{"compound": "Ag2AcInS4", "space_group": "Pmn21", "method": "ML-r2SCAN+rVV10", "Poisson ratio (ν)": 0.39}
{"compound": "Ca6AgIn", "space_group": "Pm-3", "method": "ML-r2SCAN meta-GGA", "Poisson ratio (ν)": 0.27}
{"compound": "Fe3Mg2Nb18NiRu3", "space_group": "Cmmm", "method": "ML-r2SCAN meta-GGA", "Poisson ratio (ν)": 0.33}
{"compound": "Y2Zr9Sn3C5", "space_group": "Pm", "method": "ML-r2SCAN meta-GGA", "Poisson ratio (ν)": 0.24}